Estimates, from a fitted model

# ML-estimated band gap [electronvolts]; ML-estimated bulk modulus [gigapascals]; ML-estimated atomic volume Ω [Å³ per atom]
Cu2GeSe0.56S2.44: 1.55 77 19.09
Mo0.89Co0.11O2: 0.98 210 10.98
In2Pb4Bi4O13: 2.57 55 16.71
GaSbH9C3F3: 4.55 10 11.69
K0.8Fe1.552Al0.048Se2: 0.61 22 24.2
Ho3AlS5.9Se0.1: 2.90 79 22.1
KInO2 [#227]: 3.80 100 14.30
Ba0.58Pb0.42Se: 1.47 37 32.7
In0.27Ga0.73As0.8P0.2: 1.41 72 23.4
MnAsS: 1.18 54 17.96
Sr0.2Eu0.8TiO3: 1.79 190 12.00
Cd2Tl6Ge4S13: 2.32 26 25.6
P0.9Sb0.1: 0.57 32 20.6
O0.6F0.4: 4.09 5.5 13.92
Cs0.2K0.8O2: 1.79 23 19.46
C4Al8I15 [Pm-3n]: 3.16 15 33.3